F2 O8 Th1 V2 Zr1 in #2 was studied in ML-DFT-r2SCAN, where its Debye temperature (ΘD) equals 414 K.
Within ML-r²SCAN+rVV10, Al1 Au2 Ge1 S3 Se1 in #1 is found to have a Debye temperature (ΘD) of 159 K.